Estimated by a model fitted to DFT

ML-predicted r²SCAN+rVV10 predicts that tetragonal NbP (101)/hexagonal AuSn (0001) has a W_sep of 2.31 J/m².

ML-predicted r²SCAN+rVV10 predicts that trigonal Ni2In3 (10-10)/hexagonal ZnO (10-10) (remark: this method failed a lab check: work of separation) has a W_sep of 1.56 J/m².

ML-predicted r²SCAN+rVV10 gives an Os (0001)/C40-structured TaSi2 (11−21) stack (remark: this method has passed no lab check, and failed one on pairs that react) a W_sep of 5.09 J/m².

ML-predicted r²SCAN+rVV10 predicts that orthorhombic TiGe2 (010)/cubic NdB6 (111) has a W_sep of 1.61 J/m².

ML-predicted r²SCAN+rVV10 gives I41/amd Sn(100) on I-4 ZnIn2Se4(001) (remark: this method failed a lab check: work of separation) a W_sep of 0.81 J/m².

ML-predicted r²SCAN+rVV10 predicts that La(001) on ReB2(11−20) (rhenium diboride structure) (remark: this method has passed no lab check, and failed one on pairs that react) has a W_sep of 3.5 J/m².

ML-predicted r²SCAN+rVV10 gives Pm-3m MgAg(111) on R-3m BaNiF6(11-20) (remark: this method failed a lab check: work of separation) a W_sep of 4.24 J/m².

ML-predicted r²SCAN+rVV10 gives tetragonal Y2BiO2 (101)/rhombohedral NaN3 (01-12) (remark: this method failed a lab check: work of separation) a W_sep of 0.61 J/m².

ML-predicted r²SCAN+rVV10 gives orthorhombic BaPd (010)/hexagonal Ta2GaC (0001) a W_sep of 1.42 J/m².

ML-predicted r²SCAN+rVV10 gives a Nb (110)/monoclinic tungsten trioxide-structured WO3 (001) stack (remark: this method failed a lab check: a work of adhesion's change between two substrates) a W_sep of 2.69 J/m².

ML-predicted r²SCAN+rVV10 gives cubic LiCl (100)/tetragonal BiOI (001) a W_sep of 0.18 J/m².

ML-predicted r²SCAN+rVV10 predicts that P-3m1 AgScSe2(10-14) on P63/mmc TlInS2(10-10) has a W_sep of 0.98 J/m².

ML-predicted r²SCAN+rVV10 predicts that P63/mcm Nb5N6(10-10) on Ibam Ba2ZnBi2(010) (remark: this method failed a lab check: work of separation) has a W_sep of 1.73 J/m².

ML-predicted r²SCAN+rVV10 predicts that tetragonal Y2BiO2 (001)/cubic Ir (100) has a W_sep of 4.16 J/m².

ML-predicted r²SCAN+rVV10 gives orthorhombic IrGe (011)/orthorhombic Ni2Si (101) a W_sep of 3.13 J/m².

ML-predicted r²SCAN+rVV10 gives I4/mmm NbGa3(101) on P42/mnm RuO2(101) a W_sep of 2.85 J/m².